Estimated by a model fitted to DFT

We ran ML-estimated r2SCAN+rVV10 on the MnTe(10$\bar{1}$0)/SrMg$_2$As$_2$(10$\bar{1}$1) interface and found that its work of separation is 0.42 J/m².
When the ErSb(100)/DyH$_2$(111) interface is calculated with ML-estimated r2SCAN+rVV10, the work of separation is 1.34 J/m².